These calculated values have been blurred a little, so none is exact

wurtzite AlN, C_N + V_N complex in charge state +2 by approximate HSE06 → migration barrier (within the (0 0 1) plane) 3.36 eV
AlAs, interstitial Br atom [+1], zinc-blende by approximate r2SCAN → energy barrier for diffusion (excluding formation) (in all three dimensions) 1.07 eV
Si3N4 (space group P63/m), Zr migration by the interstitial mechanism, β-phase, charge +2, unpaired electrons: 2 by approximate r2SCAN → hopping barrier for long-range diffusion (along [0 0 1]) 0.81 eV
NiSi (space group Pnma), Mg_Ni with a neighbouring V_Ni, orthorhombic by approximate r2SCAN (remark: 2 of the search's elastic bands or relaxations gave no result, which could hide a lower path) → diffusion barrier (along [0 1 0]) 3 eV
MoS2, 0 state of Se on S moving with a neighbouring V_S, bulk 2H by approximate r2SCAN (remark: At the highest saddle the closed shell isn't the lowest electronic state; If the spin changes on the way, to 2 unpaired electrons, the barrier in r2SCAN could be as low as 2.49 eV; If the spin changes on the way, to 2 unpaired electrons, the barrier in HSE06 could be as low as 2.41 eV) → migration barrier (within the (0 0 1) plane) 2.97 eV
HfSiO4 (space group I41/amd), F_i, q = +1, zircon-type by approximate r2SCAN → diffusion barrier (along [1 0 0]) 1.53 eV
WSe2 (space group P63/mmc), interstitial P atoms in the 0 charge state, bulk 2H, unpaired electrons: 1 by approximate r2SCAN → migration barrier (within the (0 0 1) plane) 1.54 eV
NiSi2, vacancy-mediated Ge_Ni (V_Ni partner), fluorite-type by approximate r2SCAN (remark: In r2SCAN the search met a form with two or more host atoms on other elements' sites, 3.1 eV under the path's top) → migration enthalpy (in all three dimensions) 2.92 eV
TiC (space group Fm-3m), Si substituting Ti and migrating via a Ti vacancy, rock-salt by approximate r2SCAN (remark: The C atoms round a vacancy of Ti can bond to each other in many ways, of which a search meets only some) → migration enthalpy (in all three dimensions) 5.98 eV
GaP, interstitial Ta with charge 0, zinc-blende, unpaired electrons: 1 by approximate r2SCAN (remark: The search reached its limit of time before it had tried every likely hop, so a lower path is likelier than usual; If the spin changes on the way, to 3 unpaired electrons, the barrier in r2SCAN could be as low as 1.66 eV; If the spin changes on the way, to 3 unpaired electrons, the barrier in HSE06 could be as low as 1.70 eV) → hopping barrier for long-range diffusion (in all three dimensions) 1.95 eV
Co (space group P63/mmc), substitutional Au on the Co sublattice diffusing with a Co vacancy, hcp by approximate r2SCAN → kinetic barrier to long-range diffusion (in all three dimensions) 1.33 eV
θ-Al2O3, F substituting O and migrating via a O vacancy in charge state +3 by approximate HSE06 (remark: The guest and the vacancy have formal charges of one sign, so they may repel, and be kept together only by the definition) → hopping barrier for long-range diffusion (along [0 1 0]) 2.26 eV